Estimates for ideal, clean interfaces

According to ML-estimated r2SCAN+rVV10, P-6m2 TaN(10-11) on P63/mmc Ti3Al(0001) has an interfacial work of separation of 4.1 J/m².
According to ML-estimated r2SCAN+rVV10, MoB(001)/CrO2(101) has an interfacial work of separation of 2.66 J/m².
At the ML-estimated r2SCAN+rVV10 level, FeSi(110)/BaBiO3(111) shows an interfacial work of separation of 2.83 J/m².
At the ML-estimated r2SCAN+rVV10 level, PtSn(10-10)/MgRh2O4(111) (remark: this method failed a lab check: work of separation) shows an interfacial work of separation of 2.45 J/m².
According to ML-estimated r2SCAN+rVV10, Fd-3m LiGa(100) on R-3m RbLaS2(10-14) (remark: this method failed a lab check: work of separation) has an interfacial work of separation of 0.79 J/m².
At the ML-estimated r2SCAN+rVV10 level, TiRu(110)/ZrSi(111) shows an interfacial work of separation of 3.7 J/m².
At the ML-estimated r2SCAN+rVV10 level, Ta2N(10-10)/NbRh3(111) shows an interfacial work of separation of 4.69 J/m².
At the ML-estimated r2SCAN+rVV10 level, RbF(100)/TiNiSn(100) shows an interfacial work of separation of 0.55 J/m².
According to ML-estimated r2SCAN+rVV10, TaN(10-11) (P-6m2)/ZnSe(110) (remark: this method failed a lab check: work of separation) has an interfacial work of separation of 2.38 J/m².
According to ML-estimated r2SCAN+rVV10, YB2(10-11)/Ca2ZnN2(110) (remark: this method failed a lab check: work of separation) has an interfacial work of separation of 1.89 J/m².
According to ML-estimated r2SCAN+rVV10, Ta3N5(001)/Si2N2O(100) has an interfacial work of separation of 1.77 J/m².
At the ML-estimated r2SCAN+rVV10 level, NiSi(001)/Ni3Se2(01-12) shows an interfacial work of separation of 2.11 J/m².